Surrogate-model predictions for known or invented materials (not first-principles results):

HfSn₇O₈(SO₄)₈ (P1̄)
functional: ML-HSE06
predicted energy band gap: 5.03 eV

strontium calcium zinc oxide SrCa₂ZnO₄ (R3̄m), (011̄8) facet
functional: ML-r2SCAN
VBM depth below vacuum: 4.10 eV

AgInO₂(011̄2) (R3̄m) covered by AgLaOS(001) (P4/nmm)
functional: ML-r2SCAN+rVV10 with HSE06 band edges
ΔEv (AgLaOS relative to AgInO₂): 0.92 eV

barium tin oxide Ba₆SnO₈ (C2/m), calculated at 300 K
functional: ML-r2SCAN
κ_lat without phonon-isotope scattering: 1.63 W/m·K